{"formula": "Bi3SbO7(023) surface", "sg": "P-1", "xc": "ML-r²SCAN", "valence band maximum below the vacuum level [eV]": 5.54}
{"formula": "CrZrSbO6", "sg": "P42nm", "xc": "ML-r²SCAN+U", "effective mass of electrons [m₀]": 1.39}
{"formula": "Ni2GaSi3", "sg": "R-3m", "xc": "ML-r²SCAN", "predicted band-gap energy [eV]": 0.00}
{"formula": "film of HfO2 (100) [P42/nmc] on Te3SeO8 (001) [P-1]", "xc": "ML-r²SCAN+rVV10", "remark": "this method failed a lab check", "interface separation energy [J/m²]": 0.88}
{"formula": "Sr2Bi2O5", "sg": "P4/mmm", "xc": "ML-r²SCAN", "heat of formation [eV atom⁻¹]": -1.92}
{"formula": "Sn2Ge6Te7Se", "sg": "R3m", "xc": "ML-r²SCAN+rVV10", "predicted band-gap energy [eV]": 0.39}
{"formula": "Pb3Tl electrode on Al2O3", "xc": "ML-r²SCAN", "remark": "a learned potential made the glass; this method failed a lab check", "eWF [eV]": 3.97}
{"formula": "Mg5O3Se2", "sg": "P-42m", "xc": "ML-r²SCAN+rVV10", "hole effective mass [m₀]": 1.30}
{"formula": "HfZr2VSn6Se2", "sg": "P4mm", "xc": "ML-r²SCAN", "bulk elastic modulus [GPa]": 92}
{"formula": "Zn5SSe4", "sg": "I-4", "xc": "ML-r²SCANh", "remark": "without LO-TO splitting", "highest phonon wavenumber at q = 0 (without LO–TO splitting) [cm-1]": 285}
{"formula": "a-Al2O3-TiO2-SrO (molar ratio 41.8:39.7:18.4)", "xc": "ML-r²SCAN with HSE06's shift", "remark": "a learned potential made the glass; this method failed a lab check", "predicted Tauc gap [eV]": 4.53}
{"formula": "VB2 on β-Ga2O3(-201)", "xc": "ML-r²SCAN with HSE06 band edges", "remark": "this method failed a lab check", "n-type barrier height [eV]": -0.08}